Neural-network predictions for real and hypothetical materials:

[ML-r2SCAN+rVV10] Fm-3m NbC(100) on Pm-3m LuPd(110): ΔΦ (NbC relative to LuPd) = 0.2 eV
[ML-r2SCAN+rVV10 with HSE06 band edges] P2/c YTaO4(010) on C2/c Y2SiO5(10-1): conduction band lineup (YTaO4 measured from Y2SiO5) = -1.2 eV
[ML-r2SCAN+rVV10] Pa2Ga2NiSb5 (Imm2): reflectance dip wavelength = 493 nm
[ML-r2SCAN meta-GGA] Sn5Nb2 (I4/mmm): density of states at the Fermi level = 0.58 per eV per atom